Q: What does ML-DFT-r2SCAN give for Ta3AuTi2 (space group P-4m2)?
A: The square root of the mean-square Fermi velocity is 2.79 ×10⁵ m/s.

Q: What does ML-DFT-r2SCAN give for ZnTa3B7 (space group Cmcm)?
A: The reflectance at a wavelength of 650 nm is 59.2 %.

Task: estimate the ML-DFT-HSE06 result for a (010)-oriented surface of LaS3 (space group Cmcm) (from the bulk band edges).
Answer: electron affinity χ 4.45 eV

Task: estimate the ML-r²SCAN+rVV10 result for a CaTe(100) (Fm-3m)/SiGe(110) (F-43m) junction.
Answer: interfacial dipole -1.48 eV